Estimates, from a fitted model

# ML-estimated band gap [electronvolts]; ML-estimated bulk modulus [gigapascals]
Tl0.85Na0.15DyTe2 = 1.05 32
Cu6PSe5Cl (F-43m) = 1.74 65
Cs<sub>3.6</sub>K<sub>0.4</sub>PbBr<sub>6</sub> = 3.81 11
Pr2MnCoO6 = 1.22 160
Zn2P0.9As0.1N3 = 3.70 180
Y5Al3S12 = 3.04 67
Na3In2As3 = 0.85 34
Ca<sub>3</sub>Bi<sub>4</sub>Pb<sub>3</sub>O<sub>15</sub> = 2.09 80
K<sub>2</sub>La<sub>0.99</sub>Tb<sub>0.01</sub>Br<sub>5</sub> = 5.10 18
Cs<sub>3</sub>Bi<sub>0.31</sub>Sb<sub>1.69</sub>Br<sub>9</sub> = 2.45 13
Ca<sub>2</sub>SmYTe<sub>5</sub> = 1.37 38
InP0.25Sb0.75 = 0.27 52
SmIn0.99Mn0.01O3 (Pnma) = 3.87 170
NaSmSe<sub>0.12</sub>P<sub>2</sub>S<sub>5.88</sub> (P2<sub>1</sub>/c) = 2.55 34
Fe<sub>0.05</sub>Co<sub>0.95</sub>PS = 0.35 150
NaFe0.47Ti1.53O4 = 1.75 120
Cs2RuF6 = 2.17 19
Pb0.89Sr0.11Se = 0.46 51
Sn<sub>0.15</sub>Te<sub>0.1</sub>Pb<sub>0.9</sub>Se<sub>0.85</sub> = 0.15 49
Zn<sub>0.62</sub>Hg<sub>0.38</sub>Se = 1.05 59
Li<sub>3</sub>PS<sub>3</sub>O = 4.16 37
SrSbO<sub>2</sub>Br = 3.44 44
ordered Zn<sub>0.5</sub>Hg<sub>1.5</sub>TeBr<sub>2</sub> = 2.29 20
BaFe<sub>1.75</sub>Co<sub>0.04</sub>Se<sub>3</sub> = 0.22 31